| Formula | Space group | Method | Remark | Result |
|---|---|---|---|---|
| V2AlTe6 | C2/m | ML-r2SCAN+rVV10 | - | R at λ = 450 nm 39.9 % |
| Ni(001) on MoSi-ended Mo3Si(001) (A15 structure) | - | ML-r2SCAN+rVV10 | this method failed a lab check | work of adhesion (limited to the metal's work of cohesion) 4.49 J m⁻² |